Surrogate-model predictions

Q: What does surrogate r2SCAN+rVV10 give for B2 ErMg (111)/rhombohedral ZnTiO₃ (0001) (remark: this method failed a lab check: work of separation)?
A: The work of separation is 3.24 J/m².

Task: estimate the surrogate r2SCAN+rVV10 result for trigonal Ag₂F (101̄0)/tetragonal CaO₂ (001) (remark: this method failed a lab check: work of separation).
Answer: work of separation 0.83 J/m²

Task: estimate the surrogate r2SCAN+rVV10 result for bcc V (110)/2H-AgAlO₂ (101̄0) (remark: this method failed a lab check: work of separation).
Answer: work of separation 3.61 J/m²

Q: What does surrogate r2SCAN+rVV10 give for hexagonal LaZn₅ (0001)/fluorite-type PrH₂ (110)?
A: The work of separation is 1.63 J/m².

Q: What does surrogate r2SCAN+rVV10 give for bcc W (111)/antifluorite Na₂O (110) (remark: this method failed a lab check: work of separation)?
A: The work of separation is 2.51 J/m².

Task: estimate the surrogate r2SCAN+rVV10 result for tetragonal V₅Si₃ (101)/trigonal Sc₂C (0001).
Answer: work of separation 3.04 J/m²

Task: estimate the surrogate r2SCAN+rVV10 result for B2 HoMg (110)/trigonal Sc₂C (011̄1).
Answer: work of separation 2.03 J/m²

Task: estimate the surrogate r2SCAN+rVV10 result for tetragonal SnO₂ (101)/orthorhombic Si₂N₂O (100).
Answer: work of separation 3.36 J/m²

Q: What does surrogate r2SCAN+rVV10 give for tetragonal TaO₂ (100)/orthorhombic Cu₂SnTe₃ (101)?
A: The work of separation is 0.43 J/m².

Q: What does surrogate r2SCAN+rVV10 give for bcc W (100)/orthorhombic Ag₂GeO₃ (001) (remark: this method failed a lab check: work of separation)?
A: The work of separation is 3.35 J/m².

Task: estimate the surrogate r2SCAN+rVV10 result for orthorhombic BaPd (111)/trigonal Sb₂Te (0001).
Answer: work of separation 1.06 J/m²

Q: What does surrogate r2SCAN+rVV10 give for hexagonal Zr₅Si₃ (101̄0)/C15 YPt₂ (100)?
A: The work of separation is 3.41 J/m².